CuS2/ZnS(001) interface | ML-DFT (r2SCAN) | interface energy: 0.57 J/m²
Hf2Ga/CdZnTe2(001) interface | ML-DFT (r2SCAN) | interface energy: 0.33 J/m²
Mg2Au/CdZnTe2(001) interface | ML-DFT (r2SCAN) | interface energy: 0.12 J/m²
Rh2Sn/InGaP2(001) interface | ML-DFT (r2SCAN) | interface energy: 0.25 J/m²
PdGa on Ga2AsSb(110) | ML-DFT (r2SCAN) | interface energy: 0.76 J/m²
ScPt/AlP(110) interface | ML-DFT (r2SCAN) | interface energy: 0.45 J/m²
WSi2 on AlGaAs2(001) | ML-DFT (r2SCAN) | interface energy: 2.10 J/m²
HfGe2/4H-SiC(0001) interface | ML-DFT (r2SCAN) | interface energy: 1.51 J/m²
Ta5Sb4/ZnTe(110) interface | ML-DFT (r2SCAN) | interface energy: 1.01 J/m²
VIr/AlSb(001) interface | ML-DFT (r2SCAN) | interface energy: 0.79 J/m²
Zr2Ga/Cd2SeTe(110) interface | ML-DFT (r2SCAN) | interface energy: 0.01 J/m²
NiZn/H-terminated diamond(001) interface | ML-DFT (r2SCAN) | interface energy: 1.42 J/m²
BaSi6/diamond(001) interface | ML-DFT (r2SCAN) | interface energy: 3.04 J/m²
PtCoO2 on InP(110) | ML-DFT (r2SCAN) | interface energy: -1.67 J/m²
BeCu/H-terminated diamond(111) interface | ML-DFT (r2SCAN) | interface energy: 0.75 J/m²
RhGe/4H-SiC(0001) interface | ML-DFT (r2SCAN) | interface energy: 1.40 J/m²